# Machine-learning estimates for real and hypothetical materials (not first-principles results)

## Na6SrBaFe4(PO4)6 (R-3)
ML-HSE06, on the structure from r2SCAN+U results
high-frequency relative permittivity: 2.80

## Gd2RuO6 (C2/c)
ML-DFT (r2SCAN) results
high-frequency relative permittivity: 5.50